Estimates, from a fitted model

For each compound: ML-estimated highest phonon frequency [THz]; ML-estimated mean atomic volume [Å³]; ML-estimated thermal conductivity κ [W/(m K)]; ML-estimated formation enthalpy [eV/atom]
ZnB₂Cl₂O₃: 44.7 15.8 3.11 -2.12
BaTi(GeO₃)₃: 28.2 14.1 2.05 -2.46
Sr₀.₂₃Fe₀.₇₇CO₃: 44.9 10.6 2.52 -1.79
TiFeSb0.9Nd0.1PbO6: 22.1 12.1 1.82 -2.07
Na₄CSN₂: 51.8 17.9 2.95 -0.65
Sr₃In₃N₅ [P-1]: 17.9 17.3 4.92 -0.52
Li₀.₀₇₂Na₀.₅₂₈Ba₀.₁₉Nb₀.₈₁Ti₀.₄O₃: 26.3 12.3 1.61 -2.95
Ba₄V₃AgO₁₂: 27.8 15.7 1.32 -2.80
Rb₆La₂Hf₃F₂₄: 16.1 16.8 1.28 -3.87
Ca0.119Cd0.051ZrSe2: 8.13 25 1.50 -1.55
NaAl(NH₂)₄: 104 9.6 2.33 -0.49
HgH₄C₄N₆: 108 12.5 1.68 0.28
CeNi₄S₁₂: 13.8 17.4 3.49 -0.65
Ca₀.₄₉Tb₀.₅₁MnO₃: 20.5 10.9 2.64 -2.82
PdC₂O₂ [I-42d]: 61.5 15.3 5.2 -0.54
FeGeS₂O₈: 36.2 12.2 2.92 -1.57
BaGaSnF: 7.91 24 3.82 -1.84
ordered Ba₀.₅Sr₀.₅F₂ [P4/nmm]: 9.74 17.9 3.22 -4.20
Ba2SrOsO6: 23.1 15.5 1.76 -2.49
Al₅C₃P: 23.7 12.5 11.0 -0.41
In₀.₁₈Al₀.₈₂As: 11.3 24 12.8 -0.53
PrOF: 13.2 15.2 4.90 -4.16
In₀.₈₁Ga₀.₁₉As [F-43m]: 7.21 27 8.3 -0.30
HoFe₃(BO₃)₄: 39.4 9.8 6.1 -2.47